These calculated values have been blurred a little, so none is exact

Task: estimate the approximate HSE06 result for the H_i-H_i complex in wurtzite AlN.
Answer: E_C − ε(+2/0) 3.06 eV